Surrogate-model predictions

ML-predicted r2SCAN+rVV10 gives orthorhombic BaPd(010) on a rhombohedral NaRhO₂(0001) substrate (remark: this method failed a lab check: work of separation) a work of interfacial separation of 0.94 J m⁻².

ML-predicted r2SCAN+rVV10 gives R-3c Ni3C(01-12) on Pnma Ca2Si(100) (remark: this method failed a lab check: work of separation) a work of interfacial separation of 2.7 J m⁻².

ML-predicted r2SCAN+rVV10 gives a platinum(111)/BaO-terminated barium zirconate (001) (cubic perovskite type) stack (remark: this method failed a lab check: a work of adhesion's change between two substrates) a work of separation (WoS) of 1.05 J m⁻².

ML-predicted r2SCAN+rVV10 predicts that cubic nickel monoaluminide (111) on a cubic copper(I) iodide (111)A substrate (remark: this method failed a lab check: work of separation) has a work of interfacial separation of 1.63 J m⁻².

ML-predicted r2SCAN+rVV10 predicts that B2 ErMg(110) on a tetragonal Si₃Ge(112) [diamond structure (110)] substrate (remark: this method failed a lab check: work of separation) has a work of interfacial separation of 3.03 J m⁻².

ML-predicted r2SCAN+rVV10 predicts that hexagonal YCu₅(0001) on a trigonal MgO₂H₂(0001) substrate (remark: this method failed a lab check: work of separation) has a work of interfacial separation of 0.88 J m⁻².

ML-predicted r2SCAN+rVV10 gives orthorhombic nickel germanide (001) on an orthorhombic lead(II) oxide (100) substrate (remark: this method failed a lab check: work of separation) a work of interfacial separation of 0.49 J m⁻².

ML-predicted r2SCAN+rVV10 gives Fm-3m Co(111) on P63/mmc Ti3Al(0001) a work of interfacial separation of 4.79 J m⁻².

ML-predicted r2SCAN+rVV10 gives Fm-3m Ac(100) on I4/mmm Sr3Ti2O7(001) (remark: this method failed a lab check: work of separation) a work of interfacial separation of 1.47 J m⁻².

ML-predicted r2SCAN+rVV10 predicts that P63/mmc Ta4AlC3(0001) on P63/mcm Hf5Ge3(10-10) has a work of interfacial separation of 4.32 J m⁻².

ML-predicted r2SCAN+rVV10 predicts that P63/mmc Ru(10-11) on Cmcm AgCuS(100) (remark: this method failed a lab check: work of separation) has a work of interfacial separation of 2.99 J m⁻².

ML-predicted r2SCAN+rVV10 predicts that an iridium(001)/Sn-terminated zirconium tin carbide (0001) (211 MAX type) stack (remark: this method has passed no lab check, and failed one on pairs that react) has a work of separation (WoS) of 4.34 J m⁻².

ML-predicted r2SCAN+rVV10 gives L21 Co₂FeAl(111) on a tetragonal Ti₄O₅(100) substrate a work of interfacial separation of 4.22 J m⁻².

ML-predicted r2SCAN+rVV10 predicts that Pnma IrGe(011) on P4/nmm ZrS(001) has a work of interfacial separation of 0.85 J m⁻².

ML-predicted r2SCAN+rVV10 predicts that Pmn21 AgCu2PS4(010) on Fm-3m KF(100) has a work of interfacial separation of 0.26 J m⁻².

ML-predicted r2SCAN+rVV10 gives cubic Co₂MnSi(110) on an orthorhombic chrome carbide (001) substrate a work of interfacial separation of 4.44 J m⁻².

ML-predicted r2SCAN+rVV10 predicts that Fm-3m CoSi2(111) on Cmc21 Ag2GeS3(010) (remark: this method failed a lab check: work of separation) has a work of interfacial separation of 1.61 J m⁻².

ML-predicted r2SCAN+rVV10 predicts that monoclinic Nb₂Se(001) on a β-ThCl₄(101) substrate (remark: this method failed a lab check: work of separation) has a work of interfacial separation of 0.67 J m⁻².

ML-predicted r2SCAN+rVV10 predicts that cubic SnF₃(111) on a trigonal SrZn₂As₂(0001) substrate has a work of interfacial separation of 0.54 J m⁻².

ML-predicted r2SCAN+rVV10 predicts that a cerium(111)/niobium nitride (001) (rock salt type) stack (remark: this method has passed no lab check, and failed one on pairs that react) has a work of separation (WoS) of 2.56 J m⁻².

ML-predicted r2SCAN+rVV10 gives orthorhombic magnesium tetraboride (101) on a tetragonal Ca₄As₂O(001) substrate a work of interfacial separation of 1.74 J m⁻².

ML-predicted r2SCAN+rVV10 predicts that tetragonal diiron boride (211) on a bcc niobium(110) substrate has a work of interfacial separation of 4.96 J m⁻².

ML-predicted r2SCAN+rVV10 predicts that tetragonal copper gallium telluride (110) on an orthorhombic Si₂CN₄(100) substrate has a work of interfacial separation of 0.58 J m⁻².

ML-predicted r2SCAN+rVV10 predicts that tetragonal titanium trialuminide (101) on a wurtz-stannite copper zinc silicon sulfide (010) substrate (remark: this method failed a lab check: work of separation) has a work of interfacial separation of 1.5 J m⁻².

ML-predicted r2SCAN+rVV10 gives R-3m PtCoO2(0001) on Pnna SnWO4(010) (remark: this method failed a lab check: work of separation) a work of interfacial separation of 1.85 J m⁻².

ML-predicted r2SCAN+rVV10 gives orthorhombic scandium aluminate (001) on a tetragonal InGaAs₂(100) [zincblende (110)] substrate a work of interfacial separation of 0.87 J m⁻².

ML-predicted r2SCAN+rVV10 predicts that Td-TaIrTe₄(001) on an emplectite BiCuS₂(001) substrate (remark: this method failed a lab check: work of separation) has a work of interfacial separation of 0.44 J m⁻².

ML-predicted r2SCAN+rVV10 predicts that Ca(111) on Al2O3(01−12) (corundum structure) (remark: this method failed a lab check: a work of adhesion's change between two substrates) has a work of separation (WoS) of 1.29 J m⁻².

ML-predicted r2SCAN+rVV10 gives fcc gold(111) on an orthorhombic aluminum tetraoxycarbide (110) substrate (remark: this method failed a lab check: work of separation) a work of interfacial separation of 0.77 J m⁻².

ML-predicted r2SCAN+rVV10 gives cubic cobalt aluminide (110) on a sillenite Bi₁₂GeO₂₀(110) substrate (remark: this method failed a lab check: work of separation) a work of interfacial separation of 1.79 J m⁻².

ML-predicted r2SCAN+rVV10 gives tetragonal Pd₄Se(100) on a cubic zirconium dodecaboride (110) substrate a work of interfacial separation of 3.94 J m⁻².

ML-predicted r2SCAN+rVV10 predicts that P21/c As2S3(010) on Pbcn AlTaO4(001) has a work of interfacial separation of 0.39 J m⁻².